Surrogate-model predictions

At the ML-HSE06 level, Ti at a site normally held by Si and one Ti atom in place of a host Si atom on neighbouring sites in 4H-SiC (P63mc) shows a fixed-charge binding energy (q = -1) of 0.28 eV.
According to ML-estimated HSE06, the C_Hf-Ni_Hf complex in baddeleyite-type HfO2 has a binding energy (positive if they attract) (C_Hf(0) + Ni_Hf(-1) → C_Hf–Ni_Hf(-1)) of 0.84 eV.
At the estimated HSE06 level, the 1NN complex of I occupying one O site with the Ba_Zr substitutional defect in monoclinic ZrO2 (P21/c) shows a binding energy (positive if they attract) (between neutral defects) of 4.23 eV.
According to estimated HSE06, a P_Al substitution next to a missing O atom in α-Al2O3 (remark: shallow levels aren't counted) has a ε(-1/-2) above the valence band maximum of 5.95 eV.